Rough figures, taken from calculations and perturbed at random

monoclinic hafnium zirconate (Pc, monoclinic), complex formed by an Al-for-Hf substitution and a Ta-for-Hf substitution, an ordered alloy by approximate DFT-HSE06 (remark: some electrons of Al_Hf–Ta_Hf(-4) may be the host's own; Al_Hf–Ta_Hf(-4) may not be converged; some electrons of Al_Hf–Ta_Hf(-5) may be the host's own; Al_Hf–Ta_Hf(-5) may not be converged) → (−4/−5) defect level above the top of the valence band 5.29 eV
monoclinic hafnium dioxide, K interstitial migration, q=+1 by approximate DFT-HSE06 → migration barrier along [0 1 0] 2.07 eV